Output of a DFT surrogate for possibly hypothetical materials (not simulated directly)

ML-HSE06 on a learned potential's paths predicts that migration of the Mg interstitial in ordered Mg$_{0.5}$Zn$_{0.5}$Se (space group Pna2$_{1}$) (ion charge: 2, path: the easiest) has a barrier height for migration of 0.62 eV.